compound	symmetry	case	theory	remark	defect's formation energy in mid-gap, under the growth that favours it [eV]
SrY2PO2N3	Fmm2	Sr-site Ni (Ni(Sr))	an ML model of the study of a defect (r2SCAN, against HSE06's band edges)	further charges may be stable	3.11